# Values estimated by a neural network for real and hypothetical materials (not calculations)

## Zn0.375Cd0.625Se/InP on GaAs0.3125Sb0.6875(001)
ML-HSE06 with spin–orbit coupling results
remark: this method failed a lab check
hole barrier from the first layer into the second: -0.4 eV

## In0.1875Ga0.8125As0.625P0.375/Al0.0625Ga0.9375P0.625Sb0.375 on GaAs(110)
ML-HSE06 with spin–orbit coupling results
remark: this method failed a lab check
hole barrier from the first layer into the second: -0.4 eV

## interface of In<sub>0.125</sub>Ga<sub>0.875</sub>As<sub>0.125</sub>Sb<sub>0.875</sub> with GaAs<sub>0.0625</sub>Sb<sub>0.9375</sub> on InAs(110)
ML-HSE06 with spin–orbit coupling results
remark: this method failed a lab check
hole barrier from the first layer into the second: 0.0 eV

## GaP0.9375Sb0.0625/Al0.875Ga0.125N on GaAs(001)
ML-HSE06 with spin–orbit coupling results
remark: this method failed a lab check
hole barrier from the first layer into the second: 1.5 eV

## Al0.5625Ga0.4375As0.5625P0.4375/Si0.6875Ge0.1875Sn0.125 on Si0.6875Ge0.3125(001)
ML-HSE06 with spin–orbit coupling results
remark: this method failed a lab check
hole barrier from the first layer into the second: -0.7 eV

## interface of AlP<sub>0.75</sub>Sb<sub>0.25</sub> with Cd<sub>0.25</sub>Mg<sub>0.75</sub>S on AlAs<sub>0.75</sub>Sb<sub>0.25</sub>(001)
ML-HSE06 with spin–orbit coupling results
remark: this method failed a lab check
hole barrier from the first layer into the second: 2.0 eV

## interface of Zn<sub>0.1875</sub>Cd<sub>0.8125</sub>Se with Cd<sub>0.625</sub>Mg<sub>0.375</sub>S<sub>0.6875</sub>Se<sub>0.125</sub>Te<sub>0.1875</sub> on InP(001)
ML-HSE06 with spin–orbit coupling results
remark: this method failed a lab check
hole barrier from the first layer into the second: 0.2 eV

## interface of In<sub>0.1875</sub>Al<sub>0.1875</sub>Ga<sub>0.625</sub>As with Al<sub>0.6875</sub>Ga<sub>0.3125</sub>As<sub>0.3125</sub>P<sub>0.6875</sub> on GaAs(110)
ML-HSE06 with spin–orbit coupling results
remark: this method failed a lab check
hole barrier from the first layer into the second: 0.6 eV

## interface of Al<sub>0.75</sub>Ga<sub>0.25</sub>As with GaAs<sub>0.125</sub>P<sub>0.875</sub> on GaAs(001)
ML-HSE06 with spin–orbit coupling results
remark: this method failed a lab check
hole barrier from the first layer into the second: -0.2 eV

## In0.3125Ga0.6875P/In0.3125Al0.625Ga0.0625P on GaAs(001)
ML-HSE06 with spin–orbit coupling results
remark: this method failed a lab check
hole barrier from the first layer into the second: 0.4 eV

## In0.5Al0.5As/Si0.84375Ge0.15625 on Si0.5Ge0.5(001)
ML-HSE06 with spin–orbit coupling results
remark: this method failed a lab check
hole barrier from the first layer into the second: 0.1 eV

## interface of In<sub>0.25</sub>Al<sub>0.75</sub>N with GaAs on GaN(0001)
ML-HSE06 with spin–orbit coupling results
remark: this method failed a lab check
hole barrier from the first layer into the second: -1.0 eV